Estimated by a model fitted to DFT

ML-r²SCAN+rVV10 run on hexagonal WS2 (0001) grown on tetragonal SrCu2O2 (100) finished: work of separation = 0.7 J/m²